Surrogate-model predictions

InGaZnO4 [P2/m], substitutional Ca on the Zn site next to the Mg_Ga substitutional defect, an ordered alloy | surrogate HSE06 (remark: shallow levels aren't counted) | depth of the 0/-1 level below the CBM: 2.45 eV
HfO2 [Pca21], complex of a vacant Hf site and a Cr atom at an interstitial site | ML-predicted HSE06 (remark: shallow levels aren't counted) | ε(+2/0) measured down from the conduction band edge: 4.49 eV
cubic Sc2O3, Al replacing a Sc atom paired with a C interstitial | surrogate HSE06 (remark: shallow levels aren't counted) | depth of the +1/0 level below the CBM: 2.41 eV
4H-SiC, S_C-S_Si pair | ML-predicted HSE06 (remark: shallow levels aren't counted) | ε(+2/+1) measured down from the conduction band edge: 0.83 eV
wurtzite GaN, complex of K at an interstitial site and N at an interstitial site at nearest-neighbour separation | ML-predicted HSE06 (remark: shallow levels aren't counted) | transition level below conduction band (+1/0): 1.35 eV
m-ZrO2, complex of fluorine substituting for oxygen and phosphorus substituting for oxygen | ML-predicted HSE06 (remark: shallow levels aren't counted) | energy of the +2/0 transition below the conduction band bottom: 2.87 eV
α-quartz GeO2, phosphorus at an oxygen site beside lithium on the germanium site | surrogate HSE06 (remark: shallow levels aren't counted) | transition level below conduction band (0/-1): 1.98 eV
bixbyite In2O3, nearest-neighbor pair of substitutional tungsten on the indium sublattice and gallium at an oxygen site | surrogate HSE06 (remark: shallow levels aren't counted) | transition level below conduction band (+8/+6): 1.89 eV